These calculated values have been blurred a little, so none is exact

HfO2 (space group Pca21), N on O's site next to Ti on Hf's site / approximate HSE06 hybrid DFT / binding energy (positive if they attract) (between neutral defects): 0.15 eV
GaN, F_{N}-Zn_{Ga} / approximate HSE06 hybrid DFT / binding energy (positive if they attract) (F_N(0) + Zn_Ga(-1) → F_N–Zn_Ga(-1)): 0.32 eV
corundum Al₂O₃, migration of the zirconium interstitial, charge state +2 / approximate r2SCAN meta-GGA / migration barrier (along [0 0 1]): 3.05 eV
monoclinic Ga₂O₃, Cl_{O}-Zr_{Ga} / approximate HSE06 hybrid DFT / binding energy (positive if they attract) (Cl_O(+1) + Zr_Ga(+1) → Cl_O–Zr_Ga(+2)): -1.35 eV
4H-CSi, complex formed by a magnesium-for-silicon substitution and a vanadium-for-silicon substitution / approximate HSE06 hybrid DFT / binding energy (positive if they attract) (Mg_Si(-1) + vanadium_Si(+1) → Mg_Si–vanadium_Si(0)): 1.2 eV